Task: estimate the ML-r2SCAN+rVV10 result for BiScBa2O6 (No. 12).
Answer: formation energy from the elements -2.76 eV per atom

Task: estimate the ML-r²SCAN result for Al5Fe2Ge3 (No. 8) (remark: without LO-TO splitting).
Answer: highest phonon wavenumber at q = 0 (without LO–TO splitting) 407 cm-1